Properties predicted by machine learning for possibly hypothetical materials (not calculations).

Compound, Space group, Theory, Result
R-3m Al4C3(0001) on I-42d AgInS2(101), -, ML-r2SCAN+rVV10 with HSE06 band edges, conduction band discontinuity ΔEc (positive if higher in Al4C3) 1.35 eV
MgY2Zr6N9, I4/mmm, ML-r2SCAN, magnetic moment per atom 0.000 μB per atom